Machine-learning estimates, not calculations

Ga2O3 in C2/m, C migration by the interstitial mechanism, β-phase, charge +2 by ML-predicted HSE → migration barrier 1.31 eV
diamond-cubic germanium in Fd-3m, cubic, Pt_Ge-Te_Ge associate by ML-estimated HSE → binding energy Eb for Pt_Ge⁰ + Te_Ge²⁺ ⇌ (Pt_Ge-Te_Ge)²⁺ (positive means attraction) 0.63 eV
periclase (magnesium oxide), S_O-Ni_i associate by ML-predicted HSE (remark: shallow levels aren't counted) → (2+/+) CTL above the VBM 2.37 eV
monoclinic HfO2 in P21/c, As on O's site next to Y on Hf's site by ML-HSE (remark: shallow levels aren't counted) → (+/0) CTL above the VBM 2.44 eV
w-aluminum nitride, In_Al-Sb_Al associate by surrogate HSE (remark: shallow levels aren't counted) → (2+/0) CTL above the VBM 3.56 eV
corundum aluminum oxide in R-3c, rhombohedral, Bi_i migration, charge state +3 by ML-predicted r²SCAN → migration barrier 2.86 eV
zinc blende gallium arsenide in F-43m, cubic, Sn_Ga-Cu_i associate by ML-estimated HSE → binding energy Eb for Sn_Ga⁺ + Cu_i⁺ ⇌ (Sn_Ga-Cu_i)²⁺ (positive means attraction) -0.27 eV
α-quartz silica, F_i-O_i associate by estimated HSE → binding energy Eb for F_i⁻ + O_i⁰ ⇌ (F_i-O_i)⁻ (positive means attraction) 0.91 eV
zinc blende ZnS in F-43m, cubic, migration of the Mo_Zn–V_Zn pair, charge state 0 by estimated r²SCAN → migration barrier 1.74 eV
3C-silicon carbide in F-43m, cubic, migration of the N_C–V_C pair, charge state 0 by ML-predicted HSE → migration barrier 3.85 eV
zirconium silicate (ZrSiO4) in I4_1/amd, tetragonal, Lu_Si-Mo_Zr associate by ML-HSE → binding energy Eb for neutral defects (positive means attraction) 3.26 eV
zinc-blende InP in F-43m, P on In's site next to Y on In's site by ML-predicted HSE → binding energy Eb for P_In⁰ + Y_In⁰ ⇌ (P_In-Y_In)⁰ (positive means attraction) 0.25 eV
zinc blende boron nitride, Re_B-S_N associate by surrogate HSE → binding energy Eb for Re_B⁰ + S_N⁺ ⇌ (Re_B-S_N)⁺ (positive means attraction) 0.39 eV
zinc blende gallium phosphide in F-43m, cubic, Mo_i migration, charge state +2 by ML-predicted HSE → migration barrier 1.42 eV
silicon-I, C_Si-Co_i associate by estimated HSE (remark: shallow levels aren't counted) → (+/0) CTL above the VBM 0.9 eV
2H-MoS2 in P63/mmc, F on S's site next to P on Mo's site by estimated HSE → binding energy Eb for F_S⁰ + P_Mo⁻ ⇌ (F_S-P_Mo)⁻ (positive means attraction) 0.51 eV